tetragonal Br2NP in P4_2/n | ML-DFT-r2SCAN | static dielectric constant: 4.91
orthorhombic ClGdO3Se in Pnma | ML-DFT-r2SCAN | static dielectric constant: 8.6
monoclinic Mo3O12Sm2 | ML-DFT-r2SCAN | static dielectric constant: 11.9
tetragonal Be2GeN2O in P-4m2 | ML-DFT-r2SCAN | static dielectric constant: 8.6
cubic FeS2 in Pa-3 | ML-DFT-r2SCAN | static dielectric constant: 18.7
orthorhombic Nd3O16TcW3 in Amm2 | ML-r2SCANh | static dielectric constant: 14.7
monoclinic BiNpRb2S4 in P2/m | ML-r2SCAN and r2SCAN+rVV10 | static dielectric constant: 23.7
rhombohedral AgMgO8SbSi2 in R3c | ML-DFT-HSE06 | static dielectric constant: 7.3
monoclinic O5SnYb2 in C2/c | ML-r2SCAN+U, with HSE06's ε∞ | static dielectric constant: 14.3
Mo2SeS3 in Pm | ML-r2SCAN and r2SCAN+rVV10 | static dielectric constant: 12.4
hexagonal GeNd3S7Sb in P6_3 | ML-DFT-r2SCAN | static dielectric constant: 19.3
monoclinic AlO3Ta in P2_1/c | ML-DFT-r2SCAN | static dielectric constant: 15.5